| Formula | Functional | Energy per unit interface area [J m⁻²] |
|---|---|---|
| TaGe2 in contact with BAs(110) | ML-DFT (r2SCAN) | 1.49 |
| YSb in contact with BeTe(001) | ML-DFT (r2SCAN) | 0.04 |
| Ru on CdSe(0001) | ML-DFT (r2SCAN) | 1.45 |
| ScNi2 in contact with diamond(110) | ML-DFT (r2SCAN) | 3.59 |
| ScNiSi in contact with SiGe(001) | ML-DFT (r2SCAN) | 0.79 |
| W2B in contact with AlAs(001) | ML-DFT (r2SCAN) | 2.20 |
| CaAg in contact with GaN(10-10) | ML-DFT (r2SCAN) | 0.46 |
| BaGe in contact with Si(111) | ML-DFT (r2SCAN) | 0.39 |
| PtSn on AlN(0001) | ML-DFT (r2SCAN) | 2.16 |
| Re in contact with GaN(000-1) | ML-DFT (r2SCAN) | 2.07 |
| HfZn2 in contact with Si(110) | ML-DFT (r2SCAN) | 0.46 |
| FeGe in contact with InP(001) | ML-DFT (r2SCAN) | 1.34 |
| Yb3Ge5 in contact with 6H-SiC(0001) | ML-DFT (r2SCAN) | 2.02 |
| LaS in contact with ZnS(001) | ML-DFT (r2SCAN) | -0.45 |
| HfSi2 in contact with GaP(001) | ML-DFT (r2SCAN) | 0.25 |
| TaB2 in contact with CdZnTe2(001) | ML-DFT (r2SCAN) | 1.27 |